These calculated values have been blurred a little, so none is exact

crystal  case  method  remark  ε(+1/0) referenced to the valence band edge [eV]
monoclinic HfO2  Ba in place of one Hf atom next to Ba at a Hf site  approximate HSE06  a lower state of Ba_Hf–Ba_Hf(+1) may be missing  0.22